Yb on 3C-SiC(001) was studied in ML-r²SCAN, where its specific interface energy γi equals 1.18 J m⁻².
the Ti2GaC(0001)/Sr2In2O5(100) contact was studied in ML-r²SCAN+rVV10 with HSE06 band edges (remark: this method failed a lab check), where its n-type Schottky barrier height equals 0.00 eV.
Co and Si on each other's sites in Mn3CoSi (P1) (charge: 0) was studied in ML-r²SCAN, where its site-exchange energy for two neighboring atoms equals 0.44 eV.
Rh at infinite dilution in α-W was studied in ML-r²SCAN, where its impurity solution energy relative to its pure element equals 0.97 eV.